{"formula": "amorphous zirconia–IrSc interface", "xc": "ML-r²SCAN", "remark": "a learned potential made the glass", "rigid work of separation [J/m^2]": 3.91}
{"formula": "Ca3Ir(CN)3", "sg": "P63/m", "xc": "ML-r²SCAN", "bulk modulus B0 [GPa]": 69}